Formula, Symmetry, Functional, Result
Tl2Ba(TeO4)2, R-3m, ML-r²SCAN, inverse volume compressibility 36 GPa
Cs4Y3ScHg4Te12, Cmm2, ML-r2SCAN+rVV10, estimated lowest direct energy gap with spin–orbit effects 1.1 eV
YTiBiTeO7, Cmc21, ML-r²SCAN, energy offset between the first and second valence bands 0.05 eV
Zr5TaN6, C2/m, ML-r²SCAN, 700–1350 nm absorption cross section per volume of a sphere in water in the small-particle limit 0.75 μm²/μm³